Estimates for ideal, clean interfaces

estimated r2SCAN+rVV10 run on NbAs(001) (I41md) grown on RuIn3(101) (P42/mnm) (remark: this method failed a lab check: work of separation) finished: work of separation = 3.3 J/m²